Predictions of a model fitted to DFT for real and hypothetical materials (not first-principles results).

Calculations on Y8GeP3S4 in R-3m with ML-r²SCAN yield a formation energy of -2.04 eV/atom.